Estimated by a model fitted to DFT

[estimated HSE06] corundum (Al2O3), beryllium-for-aluminum substitution adjacent to a magnesium-for-aluminum substitution (Be_Al–Mg_Al) (remark: shallow levels aren't counted): transition level above valence band (-1/-2) = 1.84 eV
[ML-predicted HSE06] monoclinic HfO2, magnesium-for-hafnium substitution adjacent to a manganese-for-hafnium substitution (Mg_Hf–Mn_Hf) (remark: shallow levels aren't counted): transition level above valence band (-2/-3) = 2.35 eV
[estimated HSE06] α-quartz SiO2 (P3221), vacancy of Si next to interstitial N (remark: shallow levels aren't counted): transition level above valence band (0/-1) = 3.15 eV
[ML-estimated HSE06] 4H-SiC (P63mc), oxygen-for-carbon substitution adjacent to a scandium-for-silicon substitution (O_C–Sc_Si) (remark: shallow levels aren't counted): transition level above valence band (+1/0) = 2.52 eV